Surrogate-model predictions

Pm-3m ZrRu(100) on R-3m BaSiF6(10-10); surrogate r²SCAN+rVV10 (remark: this method failed a lab check: work of separation); W$_{sep}$ 0.7 J/m^2
Cd (0001)/CuRhO$_{2}$ (01$\bar{1}$2) interface; surrogate r²SCAN+rVV10 (remark: this method failed a lab check: work of separation); W$_{sep}$ 1.4 J/m^2
Pnma CaZrO3(100) on Fd-3m Si(110); surrogate r²SCAN+rVV10; W$_{sep}$ 1.9 J/m^2
Im-3m V(110) on P6/mmm LaCu2(0001); surrogate r²SCAN+rVV10; W$_{sep}$ 3.6 J/m^2
Pt$_{2}$Si (100)/Ti$_{3}$AlN (110) interface; surrogate r²SCAN+rVV10; W$_{sep}$ 4.7 J/m^2
Pnma CaH2(011) on Cmce BaB2Se6(001); surrogate r²SCAN+rVV10; W$_{sep}$ 0.4 J/m^2
Os (0001)/YPd$_{3}$ (111) interface; surrogate r²SCAN+rVV10; W$_{sep}$ 3.9 J/m^2
Cr (110)/ZrN (001) (rock salt type) interface; surrogate r²SCAN+rVV10 (remark: this method has passed no lab check, and failed one on pairs that react); W$_{sep}$ 2.6 J/m^2
Pm-3m Ba3SnO(111) on P4/mmm TaRu(101); surrogate r²SCAN+rVV10; W$_{sep}$ 2.2 J/m^2
Pt (111)/Ta$_{2}$Si (101) interface; surrogate r²SCAN+rVV10; W$_{sep}$ 5.6 J/m^2
Ac (111)/CdBr$_{2}$ (0001) interface; surrogate r²SCAN+rVV10 (remark: this method failed a lab check: work of separation); W$_{sep}$ 0.7 J/m^2
V$_{8}$N (100)/trigonal La$_{2}$O$_{3}$ (01$\bar{1}$1) interface; surrogate r²SCAN+rVV10 (remark: this method failed a lab check: work of separation); W$_{sep}$ 1.7 J/m^2